Estimates, from a fitted model

Columns: ML-estimated average volume per atom [Å³]; ML-estimated α_L [10⁻⁶ K⁻¹]
orthorhombic GeNa2Se3 (space group Cmce): 27 22.9
orthorhombic Li0.38Ga0.5Zn0.5Ge1.62N3 (space group Cmc2_1): 11.5 5.7
H6Be4C6O19: 10.2 24.8
Li2CaSeO4: 12.5 20.8
AlBiWO6: 12.3 6.4
Sc2CdSn2: 23 15.1
Gd3Ag3Sb4: 25 15.0
TiNiF6: 12.7 20.7
Sn7Bi4S13: 25 13.9
Bi2Se7Cl8: 29 30.0
Tb2Mo2C3: 14.8 7.3
ScFeS3: 19.2 12.4
TaSbMo: 18.9 7.5
V4Se9: 20 15.4
K3Cu7SiS7: 19.4 23.1
monoclinic Nd7Se6Cl9 (space group P2/c): 25 16.6